Estimates for ideal, clean interfaces

Q: What does ML-predicted r2SCAN+rVV10 give for bcc Ta(111) on an orthorhombic BaI2(001) substrate (remark: this method failed a lab check: work of separation)?
A: The work of separation is 0.9 J/m².

Task: estimate the ML-predicted r2SCAN+rVV10 result for hexagonal Ti2AlC(0001) on an orthorhombic PtSi(100) substrate.
Answer: work of separation 4.5 J/m²

Q: What does ML-predicted r2SCAN+rVV10 give for P-3m1 ZrSe2(0001) on P63/mmc MoS2(0001)?
A: The work of separation is 0.3 J/m².

Q: What does ML-predicted r2SCAN+rVV10 give for hexagonal NbN(10-10) on a cubic YIr2(111) substrate?
A: The work of separation is 2.8 J/m².

Q: What does ML-predicted r2SCAN+rVV10 give for body-centered tetragonal In(101) on a trigonal MgBe2N2(10-11) substrate (remark: this method failed a lab check: work of separation)?
A: The work of separation is 0.4 J/m².

Task: estimate the ML-predicted r2SCAN+rVV10 result for Ia-3 Tm2O3(110) on F-43m ZnS(110).
Answer: work of separation 1.3 J/m²

Task: estimate the ML-predicted r2SCAN+rVV10 result for cubic CuBr(100) on an orthorhombic InVO4(011) substrate.
Answer: work of separation 0.9 J/m²

Q: What does ML-predicted r2SCAN+rVV10 give for Pm-3m Ti3AlC(111) on P42/mnm TaO2(101)?
A: The work of separation is 3.7 J/m².

Q: What does ML-predicted r2SCAN+rVV10 give for the Li3PO4(010)/Ba(110) interface (remark: this method failed a lab check: a work of adhesion's change between two substrates)?
A: The work of separation is 0.5 J/m².

Q: What does ML-predicted r2SCAN+rVV10 give for Cmc21 Rb2Se3(010) on Pnma SrSnO3(010)?
A: The work of separation is 0.9 J/m².

Task: estimate the ML-predicted r2SCAN+rVV10 result for rhombohedral RbSmS2(10-14) on a tetragonal FeGa3(101) substrate.
Answer: work of separation 1 J/m²

Task: estimate the ML-predicted r2SCAN+rVV10 result for Im-3m Ta(111) on P-4m2 InGaP2(100) [zincblende (110)] (remark: this method failed a lab check: work of separation).
Answer: work of separation 3.5 J/m²